Calculated results with some random noise added

Compound  Symmetry  Case  Functional  Remark  Result
monoclinic HfO2  -  complex of the F interstitial and one C atom in place of a host O atom at nearest-neighbour separation  approximate HSE06  C_O–F_i(+5) can rearrange into a lower defect; C_O–F_i(+5) may not be converged; C_O–F_i can rearrange into a lower defect; the host may rearrange around C_O(+6); C_O(+6) may not be converged; F_i can rearrange into a lower defect  binding energy (positive if they attract) (C_O(+6) + F_i(-1) → C_O–F_i(+5)) 1.59 eV
bixbyite In2O3  Ia-3  Mo on In's site next to Zr on In's site  approximate HSE06  -  +4/+3 charge-state transition energy above the VBM 1.62 eV
HfZrO4  Pc  fluorine on the oxygen site paired with the zirconium vacancy, an ordered alloy  approximate HSE06  the host may rearrange around F_O–v_Zr(0); F_O–v_Zr can rearrange into a lower defect; the host may rearrange around v_Zr(-1); v_Zr can rearrange into a lower defect  binding energy associated with F_O(+1) + v_Zr(-1) → F_O–v_Zr(0) 0.66 eV
TiO2  -  interstitial K atom, q = +1, rutile  approximate HSE06  -  hopping barrier for long-range diffusion (along [0 0 1]) 1.44 eV